niobium in Im-3m, #229, dilute Zn solute
functional: ML-r2SCAN
enthalpy of solution from the pure element: -0.1 eV

BaV6W5 in C2
functional: ML-r2SCAN
Drude plasma frequency: 2.6 eV

(100) AuSbY surface in F-43m, #216
functional: ML-r2SCAN
γ_surf: 0.7 J m⁻²

Ga3Ir4Mg in P4/mmm, #123
functional: ML-r2SCAN
modulus of rigidity (G): 108 GPa